Surrogate-model predictions

## CoGe(001) on top of W₂C(111)
estimated r²SCAN+rVV10 results
work of separation: 4.66 J/m²

## Zr(0001) on top of Zr₂Si(001)
estimated r²SCAN+rVV10 results
work of separation: 3.55 J/m²